ML estimates

crystal  method  interface dipole barrier [eV]
AlN (10-10) grown on MoSe2 (0001)  ML-r²SCAN+rVV10  0.3
Pm-3m TbZn(110) on Pmn21 Cu2HgSiS4(110)  ML-r²SCAN+rVV10  -0.8
NbSe2 (0001) grown on MgRh2O4 (100)  ML-r²SCAN+rVV10  0.7
Ti5Si4 (001) grown on NaCl (100)  ML-r²SCAN+rVV10  1.2
rhombohedral Al2O3 (01-12) grown on RbPrO2 (0001) [R-3m], coincidence cell 3  ML-r²SCAN+rVV10  0.6
RbLaSe2 (0001) grown on MgS (100), coincidence cell 2  ML-r²SCAN+rVV10  -0.3
P63/mmc Pr(0001) on I4/mmm Ba4Sb2O(101)  ML-r²SCAN+rVV10  2.1
BaZnF4 (010) grown on Ba3MgNb2O9 (01-11)  ML-r²SCAN+rVV10  0.0
NaCl (100) grown on Sr3GeO (010), coincidence cell 3  ML-r²SCAN+rVV10  -0.3
PtSn (10-11) grown on GaAs (111)B  ML-r²SCAN+rVV10  -0.1
CaZnF4 (112) grown on Si (100), coincidence cell 4  ML-r²SCAN+rVV10  -0.7
ZnTiO3 (0001) grown on cubic C (111)  ML-r²SCAN+rVV10  0.4
RbMnF3 (100) grown on rhombohedral LaAlO3 (01-12)  ML-r²SCAN+rVV10  0.7
Cu (111) grown on Te (10-10)  ML-r²SCAN+rVV10  0.5
TiSi2 (010) [Fddd] grown on Ba2ZrO4 (001)  ML-r²SCAN+rVV10  3.6
Si3Ge (112) [diamond structure (110)] grown on LiI (100)  ML-r²SCAN+rVV10  0.8
R-3m BaSiF6(11-20) on Pm-3m CsBr(110)  ML-r²SCAN+rVV10  0.6
SrCl2 (111) grown on InGaAs2 (001) [zincblende (100)], coincidence cell 2  ML-r²SCAN+rVV10  -0.3
TiN (100) grown on GaAs (100)  ML-r²SCAN+rVV10  -1.5
tetragonal GeO2 (100) grown on ZnGeAs2 (101)  ML-r²SCAN+rVV10  1.0
Pbcn BiVO4(010) on Pnnm RuSb2(110)  ML-r²SCAN+rVV10  0.6
CaMg2Bi2 (0001) grown on Al5C3N (0001)  ML-r²SCAN+rVV10  0.5
R-3c Al2O3(01-12) on Fd-3m Si(111), fit 2  ML-r²SCAN+rVV10  -1.7
CaZn2As2 (0001) grown on AlP (110)  ML-r²SCAN+rVV10  -0.5